Estimates from a network trained on simulations for materials that may not exist (not first-principles results):

[ML-r2SCAN] AlP(001)–Ta3Au interface: areal energy density of the interface = 0.9 J/m^2
[ML-r2SCAN] Ge(001)–LaRu2 interface: areal energy density of the interface = -1.3 J/m^2
[ML-r2SCAN] Ge(111)–Pd3B interface: areal energy density of the interface = 0.0 J/m^2
[ML-r2SCAN] BeTe(001)–Pt interface: areal energy density of the interface = -0.5 J/m^2
[ML-r2SCAN] Hf5Si3 on Si(001), with segregated W: areal energy density of the interface = 0.9 J/m^2
[ML-r2SCAN] AlGaSb2(001)–PtSn4 interface: areal energy density of the interface = 0.5 J/m^2
[ML-r2SCAN] GaP(110)–NbIr interface: areal energy density of the interface = 0.8 J/m^2
[ML-r2SCAN] InP(110)–Ag3Sn interface: areal energy density of the interface = 0.6 J/m^2
[ML-r2SCAN] ZnO(0001)–HfGa2 interface: areal energy density of the interface = -2.4 J/m^2
[ML-r2SCAN] 4H-SiC(000-1)–MgPd interface: areal energy density of the interface = 1.8 J/m^2
[ML-r2SCAN] c-BN(001)–YPt2 interface: areal energy density of the interface = 3.3 J/m^2
[ML-r2SCAN] Ge(001)–CoGa3 interface: areal energy density of the interface = 0.8 J/m^2
[ML-r2SCAN] InP3 on GaN(0001): areal energy density of the interface = 1.5 J/m^2
[ML-r2SCAN] InP(110)–Gd3Si5 interface: areal energy density of the interface = -0.2 J/m^2
[ML-r2SCAN] BAs(001)–NbZn3 interface: areal energy density of the interface = 1.1 J/m^2
[ML-r2SCAN] GaN(0001)–TiZn2 interface: areal energy density of the interface = 0.0 J/m^2